Surrogate-model predictions

* hexagonal YB₂ (101̄1)/orthorhombic ZnSiN₂ (010) interface: ML-estimated r2SCAN+rVV10 (remark: this method failed a lab check: work of separation) work of interfacial separation 2.22 J m-2
* Pm-3n V3Si(111) on Pm-3m Pd3Sn(111): ML-estimated r2SCAN+rVV10 work of interfacial separation 3.45 J m-2
* orthorhombic CoB (001)/D03 LaMg₃ (111) interface: ML-estimated r2SCAN+rVV10 work of interfacial separation 3.18 J m-2
* monoclinic TaON (100)/TiSi2-type RuAl₂ (101) interface: ML-estimated r2SCAN+rVV10 work of interfacial separation 1.73 J m-2
* tetragonal CrO₂ (101)/CsCl-type SmRh (110) interface: ML-estimated r2SCAN+rVV10 work of interfacial separation 3.28 J m-2
* rhombohedral NiCl₂ (0001)/c-BN (110) interface: ML-estimated r2SCAN+rVV10 work of interfacial separation 0.28 J m-2
* fcc Cu (111)/SiC (100) [F4̄3m] interface: ML-estimated r2SCAN+rVV10 (remark: this method failed a lab check: work of separation) work of interfacial separation 4.27 J m-2
* orthorhombic PtGe (011)/D022 NbGa₃ (101) interface: ML-estimated r2SCAN+rVV10 work of interfacial separation 2.28 J m-2
* orthorhombic CaAg (111)/MoSi2-type TaNi₂ (001) interface: ML-estimated r2SCAN+rVV10 work of interfacial separation 2.66 J m-2
* bcc Ta (110)/cubic Rb₂S (111) interface: ML-estimated r2SCAN+rVV10 (remark: this method failed a lab check: work of separation) work of interfacial separation 0.3 J m-2
* orthorhombic BaZnOS (010)/cubic InP (100) interface: ML-estimated r2SCAN+rVV10 work of interfacial separation 0.5 J m-2
* monoclinic Sr₂Ru₃O₁₀ (100)/orthorhombic IrSi (101) interface: ML-estimated r2SCAN+rVV10 work of interfacial separation 1.3 J m-2
* tetragonal Ca₄As₂O (101)/tetragonal K₂UO₄ (001) interface: ML-estimated r2SCAN+rVV10 work of interfacial separation 0.74 J m-2
* hexagonal Zr₃Al₃C₅ (0001)/cubic TiNiSn (110) interface: ML-estimated r2SCAN+rVV10 (remark: this method failed a lab check: work of separation) work of interfacial separation 2.78 J m-2
* tetragonal KrF₂ (112)/monoclinic As₂S₃ (010) interface: ML-estimated r2SCAN+rVV10 work of interfacial separation 0.25 J m-2
* cubic TaIr₃ (111)/monoclinic Te₂O₅ (001) interface: ML-estimated r2SCAN+rVV10 (remark: this method failed a lab check: work of separation) work of interfacial separation 2.03 J m-2